* monoclinic LiCo2AgS4O16 (#14): ML-r2SCAN+U shifted to the HSE06 gap photon energy at which the direct absorption coefficient reaches 10 μm⁻¹ 1.9 eV
* rhombohedral ordered Cs0.5K0.5Br (#166): ML-r2SCAN+rVV10 energy separation ΔE to the next valence band 0.00 eV
* trigonal Ca4Ni7Ag2As6Pt7 (#157): ML-r²SCAN interband contribution to ε_2 at 2 eV 16
* monoclinic intermetallic Y3Ag4Zn7 (#12): ML-r²SCAN formation enthalpy with spin-orbit coupling -0.3 eV per atom
* olivine-type Ca2GeS4: ML-r2SCAN+rVV10 shifted to the HSE06 gap long-wavelength limit of the optical refractive index n_∞ 2.1
* orthorhombic Sr2RhIrSi2 (strontium rhodium iridium silicide) (#38): ML-r2SCAN+rVV10 K/G 1.4
* amorphous Si19.2Al15.2Ca5.6O46.9N13.2: ML-r2SCAN+rVV10 (remark: a learned potential made the glass) mean coordination of the cations 4.4
* amorphous (In0.7Ga0.27Al0.03)2O3: ML-r2SCAN+rVV10 (remark: a learned potential made the glass) mean coordination of the cations 5.3